1. a-Si–N (46 at.% Si and 54 at.% N, 2.895 g/cm3): ML-r2SCAN meta-GGA (remark: a learned potential made the glass) static relative permittivity 9.0
2. a-Ge$_{0.87}$Sr$_{0.13}$O$_{1.87}$: ML-r2SCAN meta-GGA (remark: a learned potential made the glass) formation energy -2.23 eV/atom
3. GaAs/In0.4375Al0.3125Ga0.25As on In0.1875Al0.8125P(001): ML-HSE06 with spin–orbit coupling (remark: this method failed a lab check) VBO (GaAs relative to In$_{0.4375}$Al$_{0.3125}$Ga$_{0.25}$As) 0.02 eV
4. Tb10Mg5Ag18As4C2 in P4332: ML-r2SCAN meta-GGA shear modulus 40.5 GPa
5. CdAl$_8$Au$_4$Ba in I4/mmm, No. 139: ML-r2SCAN meta-GGA plasma energy 4.69 eV
6. hexagonal MoS$_2$(0001) covered by Nb(110): ML-r²SCAN+rVV10 with HSE06 band edges (remark: this method failed a lab check) n-type Schottky barrier 0.67 eV
7. HfBaN$_2$ in P4/nmm, No. 129, N vacancy defect (Vac$_{\mathrm{N}}$): ML-HSE06 hybrid DFT (remark: further charges may be stable) E(0/+) - E$_{VBM}$ 2.29 eV
8. NiZn$_2$SeO$_6$ in C2/c, No. 15: ML-r²SCAN+U, with HSE06's ε∞ total (electronic + ionic) dielectric constant 10.2
9. Si$_8$H$_{15}$N$_3$O$_2$Mo in P$\bar{1}$, No. 2: ML-HSE06 hybrid DFT estimated VBM–CBM gap 2.83 eV
10. Na3PO4 in R3c: ML-r2SCAN meta-GGA E$_{form}$ -2.35 eV/atom
11. Hg0.4375Zn0.0625Cd0.5Te/Hg0.625Zn0.375Te on Hg0.625Mg0.375Te(001): ML-HSE06 with spin–orbit coupling (remark: this method failed a lab check) VBO (Hg$_{0.4375}$Zn$_{0.0625}$Cd$_{0.5}$Te relative to Hg$_{0.625}$Zn$_{0.375}$Te) -0.15 eV
12. Sc4Ga3B9N16 in P2: ML-HSE06 hybrid DFT estimated VBM–CBM gap 2.96 eV